| Formula | Space group | System | Functional | E<sub>vac</sub> − E<sub>VBM</sub> [eV] |
|---|---|---|---|---|
| Ba8Mn8O23 | Cm | (001) surface, from the bulk band edges | ML-DFT-HSE06 | 5.18 |
| columbite cobalt(II) niobate (110) | - | from the bulk band edges | ML-r2SCAN+U | 6.73 |
| Ca<sub>3</sub>ScAlSb<sub>4</sub> (100) | No. 5 | from the bulk band edges | ML-r2SCAN+rVV10 | 3.99 |
| SrCuSbS<sub>3</sub> (010) | No. 55 | from the bulk band edges | ML-DFT-HSE06 | 4.49 |
| Sb<sub>4</sub>MoWO<sub>16</sub> (001) | No. 17 | from the bulk band edges | ML-DFT-HSE06 | 9.90 |
| LiAg<sub>2</sub>VO<sub>4</sub> (111) | No. 33 | from the bulk band edges | ML-DFT-HSE06 | 6.51 |
| AlF3 | Cmcm | (010) surface, from the bulk band edges | ML-DFT-HSE06 | 12.06 |
| Au<sub>2</sub>SiSe<sub>3</sub> (100) | No. 14 | from the bulk band edges | ML-DFT-r2SCAN | 5.65 |
| Sr<sub>2</sub>ZrMoO<sub>6</sub> (010) | No. 14 | from the bulk band edges | ML-DFT-HSE06 | 4.65 |
| Sc(SeO<sub>3</sub>)Cl (10-1) | No. 2 | from the bulk band edges | ML-DFT-r2SCAN | 7.81 |
| Nb<sub>2</sub>RuO<sub>6</sub> (110) | No. 12 | from the bulk band edges | ML-DFT-r2SCAN | 5.32 |
| Li2BeGeO4 | P21/c | (010) surface, from the bulk band edges | ML-DFT-HSE06 | 7.86 |